Estimates for ideal, clean interfaces

a film of NiB(110) on Ba₂Bi₂O₅(101̄) was studied in ML-predicted r²SCAN+rVV10 (remark: this method failed a lab check: work of separation), where its work of separation equals 1 J/m². Within ML-predicted r²SCAN+rVV10, a film of NbGe₂(101̄0) on Ni₂Si(100) is found to have a work of separation of 3.5 J/m². a film of TiGa₃(101) on Ti₅Te₄(110) was studied in ML-predicted r²SCAN+rVV10, where its work of separation equals 1.3 J/m². a film of LaPt₂(110) on Ho₂O₃(110) was studied in ML-predicted r²SCAN+rVV10 (remark: this method failed a lab check: work of separation), where its work of separation equals 1.8 J/m². I41/amd Sn(110) on P4/nmm BiOI(001) was studied in ML-predicted r²SCAN+rVV10 (remark: this method failed a lab check: work of separation), where its work of separation equals 0.3 J/m². a film of TiAl(110) on Cu₆Sn₅(110) was studied in ML-predicted r²SCAN+rVV10, where its work of separation equals 2.7 J/m². B-ended VB₂(0001) covered by Hf(0001) was studied in ML-predicted r²SCAN+rVV10 (remark: this method has passed no lab check, and failed one on pairs that react), where its work of separation equals 7.3 J/m². P4/mbm Hf3Ge2(111) on Cmcm ScGe(001) was studied in ML-predicted r²SCAN+rVV10, where its work of separation equals 2.8 J/m². Pm-3m ZrRh3(110) on P6/mmm YSi2(10-10) was studied in ML-predicted r²SCAN+rVV10, where its work of separation equals 4.6 J/m². Within ML-predicted r²SCAN+rVV10, a film of Co₂FeAl(110) on NaInSe₂(101̄4) (remark: this method failed a lab check: work of separation) is found to have a work of separation of 1.3 J/m². a film of cubic La(100) on HfO₂(010) [Pbca] was studied in ML-predicted r²SCAN+rVV10 (remark: this method failed a lab check: work of separation), where its work of separation equals 2.6 J/m². a film of Ti₂AlC(0001) on MoB₂(101̄4) was studied in ML-predicted r²SCAN+rVV10, where its work of separation equals 4.9 J/m².